Formula & Space group & Functional & Result \\
\hline
CoSbAsSe & #166 & ML-r2SCAN+rVV10 & Drude plasma frequency 2.8 eV \\
Pd4Au5 & #139 & ML-r2SCAN+rVV10, from the Fermi surface & ⟨ħω_p⟩ 6.0 eV \\